Machine-learning estimates for real and hypothetical materials (not simulated directly)

According to ML-r2SCAN meta-GGA, Sr3Ni6Sn5 in Immm has a shear modulus of 32 GPa.
According to ML-r2SCAN meta-GGA, VRh3 on O-terminated diamond(111) has an interface energy of -3.0 J/m².
According to ML-r²SCAN+rVV10, a Li2SrSe2(001) slab in P4/nmm has a surface energy of 0.5 J/m².
At the ML-HSE06 hybrid DFT level, magnesium substituting for aluminum in chalcopyrite Ga0.5Al0.5N (remark: further charges may be stable) shows a transition level above valence band (0/-1) of 0.6 eV.
According to ML-r2SCAN meta-GGA, an In3BiN4(210) slab in Pmn2_1 has an ionization energy of 4.8 eV.
At the ML-r2SCAN meta-GGA level, an amorphous SiO2–HfO2 dielectric stack incorporating a layer of Ti–Eu–O with cation fractions of 75% Ti and 25% Eu (remark: a learned potential made the glass; this method failed a lab check; the HfO2 is largely crystalline) shows a threshold shift of -0.14 V.
At the ML-r2SCAN meta-GGA level, an ordered CaHg0.875Zn0.125Te0.5Se1.5(1-32) slab in P1 shows a surface energy of 0.3 J/m².
At the ML-r2SCAN meta-GGA level, amorphous Si70P16Al9B5 oxide (remark: a learned potential made the glass) shows a static dielectric constant of 4.0.
According to ML-r²SCAN+rVV10 on a learned potential's paths, Br migration by the vacancy mechanism in TaOBrCl2 in C2/m (charge: -1, path: the easiest) has a migration barrier of 1.0 eV.
At the ML-r²SCAN+rVV10 level, SrGe (strontium monogermanide) in Cmcm shows a predicted band gap of 0.0 eV.
According to ML-r²SCAN+U, Li2FeO3 in C2/m (calculated at 300 K) has an isotopically pure lattice thermal conductivity of 7 W/(m K).
According to ML-r²SCAN+rVV10, a Hf2NbTe(311) slab in P4/mmm has a surface energy of 1.5 J/m².
At the ML-r2SCAN meta-GGA level, Li-doped Co at 800 K shows a free energy of segregation to grain boundaries of -0.2 eV.
At the ML-r2SCAN meta-GGA level, a neutral N vacancy in YBe3N3 in Pm-3n (N-rich) shows a formation energy of 4.2 eV.
According to ML-r²SCAN with HSE06 band edges, Cd on In's site in Cu5InSi2Se8 in P1 (remark: further charges may be stable) has a transition level above valence band (+1/0) of 0.0 eV.
According to ML-HSE06 hybrid DFT, a CsSbH4(010) slab in Pbam (from the bulk band edges) has an ionization energy of 4.9 eV.